Zr3Pd2AuS2 (space group C2/c) was studied in ML-r²SCAN+rVV10, where its predicted bandgap equals 0.00 eV. Pm-3n Nb3Pt(100) on Pmn21 Ag3AsS4(010) was studied in ML-r²SCAN+rVV10 with HSE06 band edges (remark: this method failed a lab check), where its n-type Schottky barrier equals 0.75 eV. Fe₅Be₆(110) surface (space group P2/m) was studied in ML-r2SCAN, where its specific surface energy equals 2.59 J/m2. Within ML-r2SCAN, NpCr2Si2 (space group I4/mmm) is found to have a modulus of rigidity of 72 GPa.